Estimates for ideal, clean interfaces

Task: estimate the estimated r2SCAN+rVV10 result for CrB-type TaB(010) grown on cubic TaC(100).
Answer: work of separation 6.14 J/m²

Task: estimate the estimated r2SCAN+rVV10 result for Pa-3 PdSb2(111) on R-3c Al2O3(01-12) (remark: this method failed a lab check: work of separation).
Answer: work of separation 0.91 J/m²

Task: estimate the estimated r2SCAN+rVV10 result for tetragonal Nb5Se4(100) grown on tetragonal Ti5Si4(001).
Answer: work of separation 1.34 J/m²

Task: estimate the estimated r2SCAN+rVV10 result for tetragonal TiAl(001) grown on cubic SrPd2(110).
Answer: work of separation 3.46 J/m²

Q: What does estimated r2SCAN+rVV10 give for Pb(001) in contact with CaWO4(001) (remark: this method failed a lab check: a work of adhesion's change between two substrates)?
A: The work of separation is 0.33 J/m².

Q: What does estimated r2SCAN+rVV10 give for cubic SrTl(111) grown on antifluorite K2Te(111) (remark: this method failed a lab check: work of separation)?
A: The work of separation is 0.65 J/m².

Task: estimate the estimated r2SCAN+rVV10 result for Td-TaIrTe4(001) grown on monoclinic ZrTe3(10-1).
Answer: work of separation 0.33 J/m²

Task: estimate the estimated r2SCAN+rVV10 result for fcc Au(110) grown on cubic PbSe(110) (remark: this method failed a lab check: work of separation).
Answer: work of separation 1.18 J/m²